Surrogate-model predictions

surrogate r2SCAN+rVV10 gives I4/mcm W5Si3(100) on Fd-3m YNi2(100) an ideal work of separation (W_sep) of 3.3 J/m2.